| crystal | space group | system | functional | surface energy [J/m²] |
|---|---|---|---|---|
| SiClF3 | P2_1, monoclinic | (001) surface | ML-r²SCAN+rVV10 | 0.08 |
| Gd8HGa7O24 | P2_1/c, monoclinic | (101) surface | ML-r²SCAN | 1.30 |
| PdAuGa2 | Cmcm, orthorhombic | (041) surface | ML-r²SCAN+rVV10 | 1.19 |
| MgTe | P6_3/mmc, hexagonal | (10-12) surface | ML-r²SCAN | 0.44 |
| TiF4 | I4_1/a, tetragonal | (101) surface | ML-r²SCAN+U | 0.17 |
| CrNi2Ir | P4/nmm, tetragonal | (100) surface | ML-r²SCAN | 2.52 |
| InTi2N3 | P-3m1 | (0001) surface | ML-r²SCAN | 0.31 |
| W3ReN8 | P-6m2, hexagonal | (21-31) surface | ML-r²SCAN | 2.48 |